Crystal & Symmetry & Theory & Result \\
\hline
CuAl3O5 & P21/m & ML-HSE06 & optical permittivity ε_opt 3.5 \\
MoCaTeO6 & P21212, #18 & ML-r2SCAN & optical permittivity ε_opt 4.1 \\
Ca2YGaO6 & P21/c & ML-HSE06 & optical permittivity ε_opt 3.8 \\
CaBeAlB2O6F & R3, #146 & ML-r2SCAN & optical permittivity ε_opt 2.5 \\
NiLa4O7 & C2/m, #12 & ML-HSE06 & optical permittivity ε_opt 4.3 \\
C18H30O2 & P-1, #2 & ML-HSE06 & optical permittivity ε_opt 2.5 \\
Ra2SiBi4B2S13 & C2/m & ML-HSE06 & optical permittivity ε_opt 6.8 \\
LaTaO4 & P1 & ML-r²SCANh & optical permittivity ε_opt 4.4 \\
Ca3GeS2F6 & C2 & ML-HSE06 & optical permittivity ε_opt 3.0 \\
ZnTb2S4 & P-3m1, #164 & ML-r2SCAN & r2SCAN high-frequency relative permittivity 5.5 \\
ThZnN2 & P3m1, #156 & ML-r²SCANh & optical permittivity ε_opt 6.9 \\
In3Al2Te2PO16 & C2, #5 & ML-HSE06 & optical permittivity ε_opt 3.6 \\
Tl6OF4 & P4/mnc, #128 & ML-HSE06 & optical permittivity ε_opt 5.1 \\
Mn3Sb4O6Cl6 & R3, #146 & ML-r²SCAN+U and HSE06 & optical permittivity ε_opt 3.8 \\
Ga3Be2Gd3F22 & P1, #1 & ML-r2SCAN & optical permittivity ε_opt 2.1 \\
Mn5O8 & R-3m, #166 & ML-HSE06 & optical permittivity ε_opt 5.7 \\